# Surrogate-model predictions (not simulated directly)

We ran ML-DFT (r2SCAN) on the interchange of one Te atom and one Rh atom in Ti2Te8PtRh7 (space group I222, No. 23) (charge: 0) and found that its energy to exchange two nearby atoms is 2.5 eV.
When Cu and Te on each other's sites in CuCoTe4 (space group C2/m) (charge: 0) is calculated with ML-r²SCAN+rVV10, the energy to exchange two nearby atoms is 1.8 eV.
We ran ML-DFT (r2SCAN) on Pd and W on each other's sites in W3Pd (space group Fm-3m) (charge: 0) and found that its energy to exchange two nearby atoms is 0.6 eV.
We ran ML-DFT (r2SCAN) on the interchange of one Hg atom and one Ti atom in TiAg5Hg (space group Pmma, No. 51) (charge: 0) and found that its energy to exchange two nearby atoms is 0.7 eV.
When the interchange of one In atom and one Y atom in YIn2 (space group Cmmm, No. 65) (charge: 0) is calculated with ML-DFT (r2SCAN), the energy to exchange two nearby atoms is 2.0 eV.
We ran ML-DFT (r2SCAN) on Te and Ti on each other's sites in SrTiTe3 (space group Pnma) (charge: 0) and found that its energy to exchange two nearby atoms is 3.5 eV.
We ran ML-DFT (r2SCAN) on the interchange of one Ni atom and one S atom in V21Ni3S26 (space group C2/c, No. 15) (charge: 0) and found that its energy to exchange two nearby atoms is 3.6 eV.
We ran ML-DFT (r2SCAN) on the interchange of one Li atom and one O atom in LiO2In (space group Fm-3m, No. 225) (charge: 0) and found that its energy to exchange two nearby atoms is 5.3 eV.
When Ru and Ba on each other's sites in Ba2RuO5 (space group I4mm) (charge: 0) is calculated with ML-r²SCAN+U, the energy to exchange two nearby atoms is 4.7 eV.
We ran ML-DFT (r2SCAN) on the interchange of one Zn atom and one Ni atom in Zn39Ga5Ni8SnRh4 (space group Cmmm, No. 65) (charge: 0) and found that its energy to exchange two nearby atoms is 0.1 eV.
We ran ML-DFT (r2SCAN) on Co and Cu on each other's sites in Y14Co3Cu10P4Ir3 (space group Pm) (charge: 0) and found that its energy to exchange two nearby atoms is 0.0 eV.
When B and Se on each other's sites in B2Se3 (space group Pmn21) (charge: 0) is calculated with ML-r²SCAN+rVV10, the energy to exchange two nearby atoms is 4.6 eV.
When Ta and Re on each other's sites in Ta3Re2S (space group P4132) (charge: 0) is calculated with ML-DFT (r2SCAN), the energy to exchange two nearby atoms is 0.8 eV.
When the interchange of one Gd atom and one Cr atom in Gd2Cr3S12 (space group P-1, No. 2) (charge: 0) is calculated with ML-r²SCAN+rVV10, the energy to exchange two nearby atoms is 2.2 eV.
We ran ML-DFT (r2SCAN) on the interchange of one Fe atom and one Cu atom in FeCuAsO (space group P4/nmm, No. 129) (charge: 0) and found that its energy to exchange two nearby atoms is 0.9 eV.
We ran ML-r²SCAN+U on the interchange of one Cd atom and one Ru atom in Ac2CdRuO6 (space group P2_1/c, No. 14) (charge: 0) and found that its energy to exchange two nearby atoms is 0.9 eV.